compound; space group; method; shear modulus [GPa]
tetragonal Al2MgFe; P4/mmm; ML-PBEsol; 59